formula, method, remark, result
InGaP (In content 68.75%)/AlGaAs (Al content 6.25%) heterostructure (substrate: GaAs(001)), ML-HSE06 with spin–orbit coupling, this method failed a lab check, CBO (Al0.0625Ga0.9375As relative to In0.6875Ga0.3125P) 0.05 eV
InGaAs (In content 25%)/AlAsSb (Sb content 87.5%) heterostructure (substrate: In0.375Al0.625As(001)), ML-HSE06 with spin–orbit coupling, this method failed a lab check, CBO (AlAs0.125Sb0.875 relative to In0.25Ga0.75As) 0.68 eV
In0.6875Ga0.3125As0.8125Sb0.1875/AlAs0.4375Sb0.5625 on InAs(110), ML-HSE06 with spin–orbit coupling, this method failed a lab check, CBO (AlAs0.4375Sb0.5625 relative to In0.6875Ga0.3125As0.8125Sb0.1875) 1.17 eV
InAsSb (Sb content 6.25%)/InGaP (In content 87.5%) heterostructure (substrate: InP(001)), ML-HSE06 with spin–orbit coupling, this method failed a lab check, CBO (In0.875Ga0.125P relative to InAs0.9375Sb0.0625) 0.50 eV